# A fitted model's guesses

Q: What does ML-r²SCAN+rVV10 give for hexagonal Rb6KS4 in P6_3mc?
A: The ρλ product along the least favorable axis is 241 ×10⁻¹⁶ Ω m².